Approximate values from a learned model (not calculations).

Compound; Space group; Case; Theory; Remark; Result
Sr2CaP2; No. 36; -; ML-r²SCAN; -; G 22.0 GPa
melt-quenched amorphous Pb-doped ZrO2 (24 cation % Pb); -; -; ML-r2SCAN+rVV10; a learned potential made the glass; ρ 6.18 g cm⁻³
Mg2Nb2O7; No. 2; (0 1 0)-oriented surface; ML-r²SCAN; -; ionization potential (IP) 7.49 eV
ScNbRu2; No. 216; -; ML-r²SCAN; -; plasma energy ħω_p 2.81 eV
β-Al1.5In0.25Ga0.25O3/β-AlGaO3 on β-Al1.25In0.5Ga0.25O3(−201); -; -; an ML model of a dielectric-dependent hybrid + SOC; this method failed a lab check; valence band offset of the first layer with respect to the second layer -0.03 eV
TaCr2 on ZnTe(001); -; -; ML-r²SCAN; -; interfacial energy 1.33 J m⁻²
AcZn3B4SbO13; No. 33; -; ML-evGW0; -; predicted bandgap 6.26 eV
ordered Ba0.75Sr1.25Si; No. 6; -; ML-r²SCAN; -; predicted bandgap 0.35 eV
Ti4Nb5Si; No. 123; -; ML-r²SCAN; -; plasma energy ħω_p 4.08 eV
Sr2YMnO5; No. 129; neutral Mn monovacancy, Mn-rich regime; ML-r²SCAN; -; defect formation enthalpy ΔHf 4.59 eV
Ca7ZrCd2Hg14Au8; No. 160; (10-14)-oriented surface; ML-r²SCAN; -; workfunction 3.60 eV
junction between Ba0.5Ca0.5Hf0.25Ti0.75O3 and BaxCa1−xHfO3 (x = 0.5), (001) orientation, at the in-plane lattice constant of Ba0.5Pb0.5TiO3; -; -; an ML model of a dielectric-dependent hybrid + SOC; this method failed a lab check; conduction band offset of the second layer with respect to the first layer 1.99 eV